Properties predicted by machine learning for possibly hypothetical materials

Task: estimate the ML-r2SCAN with HSE06's shift result for Zr17Al15.2Si4.8O56.1N6.9 glass (remark: a learned potential made the glass; this method failed a lab check).
Answer: predicted Tauc optical gap 4.43 eV